According to ML-r2SCAN+U shifted to the HSE06 gap, MnInGaF6 (P312) has a direct-transition absorption coefficient α(589 nm) of 0.0 per μm. At the ML-r2SCAN+rVV10 shifted to the HSE06 gap level, TlLaTe₄ (P4/nbm) shows a direct absorption edge (α = 1 μm⁻¹) of 1.71 eV. According to ML-DFT-r2SCAN, Ca₂Ni₆Sb (C2/m) has an unscreened Drude ħω_p of 3.03 eV. According to ML-r2SCAN+rVV10, Cd₃GaBi₂ (C2/m) has an ε2^inter(0.5 eV) of 84. According to ML-DFT-HSE06, a (310) slab of Sr₂CaTeO₆ (I4/m) (from the bulk band edges) has an E_vac − E_CBM of 1.60 eV. At the ML-r2SCAN with HSE06 band edges level, a Sc₂Sb/SiGe(001) stack (remark: this method failed a lab check) shows a hole injection barrier of 0.65 eV. According to ML-r2SCAN+U+rVV10, Ag2CoF5 (Pbam) has a normalized volume derivative of the magnetic moment, (V/M)(dM/dV) of 0.04. According to ML-r2SCAN shifted to the HSE06 gap+SOC, zinc gallium telluride (ZnGa₂Te₄) (I4̄) has a refractive index along the c axis at 589 nm of 3.55. At the ML-DFT-r2SCAN level, PdPtSi₂ (Immm) shows an ε2^inter(1 eV) of 18.1. At the ML-DFT-r2SCAN level, NaCaSnSbO₆ (R3̄) shows a vibrational free energy F_vib at T = 50 K of 65.3 meV atom⁻¹. At the ML-DFT-r2SCAN level, Nd₃HoO₆ (R3̄) shows a minimum lattice contribution to the thermal conductivity of 0.94 W/mK. According to ML-DFT-r2SCAN, BaOsSi (P4/nmm) has an ε2^inter(5 eV) of 6.17. At the ML-DFT-r2SCAN level, YRh2Sn (Fm-3m) shows a lowest-energy plasmon of 14.0 eV. According to ML-r2SCAN+rVV10 and r2SCAN, CsK₂ErSc₂Te₂Se₄ (Pna2₁) has a mean LO phonon frequency ωLO of 22.7 meV. According to ML-r2SCAN+rVV10, CsZrZnI₃Br₂ (Pnma) has a vibrational free energy F_vib at T = 200 K of -28.4 meV atom⁻¹. According to ML-DFT-r2SCAN, Fe₇₅Ta₁₅B₁₀ glass (remark: a learned potential made the glass) has a CN_avg of 12.4.